These calculated values have been blurred a little, so none is exact.

Result for a-Ti0.33Si0.67/Si (contact sample 4, dopant: P_Si, plane 3, site 1, NN: 4 Si), approximate r²SCAN (VASP, relaxed, k points: 4) level, energy of segregation from the bulk: -0.55 eV.
With the approximate r²SCAN (VASP, relaxed, force limit: 0.012) functional, the energy of segregation from the bulk for the B-doped a-Ti0.50Si0.50/Si contact (sample 7, dopant on Si site 11 in the film, coordination 7 Ti + 2 Si) works out to -0.50 eV.
In this work, the energy of segregation from the bulk for In-doped a-Ti0.50Si0.50/Si contact sample 11 (dopant on Si site 1, layer 1, coordination: 3 Ti + 3 Si) at the approximate r²SCAN (Ansatz, unrelaxed, k points: 4, spin orbit: False) level is -1.37 eV.
If approximate r²SCAN (VASP, relaxed) is used for a-Ti0.50Si0.50/Si (contact sample 23, dopant: Se_Si, plane 2, site 1, NN: 4 Si), the resulting energy of segregation from the bulk is -0.79 eV.
Based on approximate r²SCAN (Ansatz, on VASP's structure, k points: 4), the energy of segregation from the bulk for the Ga dopant occupying Si site 1 in layer 1 of an amorphous Ti0.50(Si,Ge)0.50 contact to Si0.5Ge0.5 (2 Ge and 2 Si nearest neighbors, sample 13) is estimated at about -0.30 eV.
Turning to the In dopant occupying Si site 2 in layer 2 of an amorphous Ni0.50(Si,Ge)0.50 contact to Si0.5Ge0.5 (2 Ge and 2 Si nearest neighbors, sample 1), the approximate r²SCAN (VASP, relaxed) energy of segregation from the bulk amounts to -0.43 eV.
Approximate HSE06 (VASP, unrelaxed, k points: 2) energy of segregation from the bulk for As for Si in the film (site 11, with 5 Ti and 2 Si as neighbours) at a contact of amorphous Ti0.50Si0.50 on Si, sample 6: -0.16 eV.
As for Se for Ge in plane 4 (site 3, with 1 Ge and 3 Si as neighbours) at a contact of amorphous Ti0.33(Si,Ge)0.67 on Si0.5Ge0.5, sample 4, the energy of segregation from the bulk with approximate r²SCAN (Ansatz, on VASP's structure) comes out at -0.18 eV.
Approximate r²SCAN (VASP, relaxed) puts the energy of segregation from the bulk for substitutional Sb on Si site 1 (2 Ge and 2 Si neighbours) in plane 4 of the a-Ti0.50(Si,Ge)0.50/Si0.5Ge0.5 contact (wide sample 3) at about -0.8 eV.
